Estimates, from a fitted model

# ML-estimated band gap energy [eV]; ML-estimated formation enthalpy [eV per atom]; ML-estimated bulk modulus [GPa]; ML-estimated coefficient of linear thermal expansion [ppm/°C]
SrAg₄S₃ (No. 63), 1.49, -0.68, 53, 19.8
NaNbS₂O₇, 3.52, -1.94, 29.7, 20.6
SnS₁.₈₉Se₀.₁₁ (No. 164), 2.06, -0.52, 30.5, 11.4
Ba₂InPO₆, 3.97, -2.84, 141, 10.4
Tl₂Zn₃Te₄, 1.39, -0.45, 27.3, 16.8
Ag₄SnSe₄, 1.06, -0.24, 35.6, 15.7
Y₀.₄Al₀.₆N, 4.01, -1.71, 153, 5.7
Bi₂Te₀.₇Se₂.₃, 0.27, -0.26, 41.6, 14.6
Cs0.5Rb0.5S, 2.56, -1.12, 15.1, 29.1
CoH₄C₆O₄.₈Te₁.₂, 2.62, -0.47, 16.4, 19.7
Ba₁.₀₉Sr₀.₉₁ZnWO₆, 3.58, -2.72, 134, 11.4
RbAg₂TeO₆, 1.60, -0.86, 54, 17.0
Zn₄As₃, 0.95, -0.24, 63, 13.9
Ca3Bi0.51Pb0.49N, 0.47, -1.05, 60, 14.8
BaGa₂Te₄, 1.41, -0.92, 24.1, 16.8
LiBr₀.₀₅Cl₀.₉₅, 8.78, -2.10, 33.5, 45.3
KV₂Br₃O₁₃, 2.40, -0.86, 24.2, 31.4
NbS₃Tl, 0.87, -0.86, 34.1, 15.2
Rb₂HgPdBr₆, 1.82, -1.13, 20.6, 30.1
TlAlP₂Se₇, 2.05, -0.42, 20.4, 15.9
Cd₀.₀₅Ba₀.₉₅HgSnS₄, 2.74, -1.01, 31.0, 12.8
Si₀.₈₈Ge₀.₁₂, 1.03, -0.05, 93, 3.4
MnTeS, 1.15, -0.57, 45.2, 18.3
ZnAgAsS₄, 2.11, -0.36, 36.2, 11.0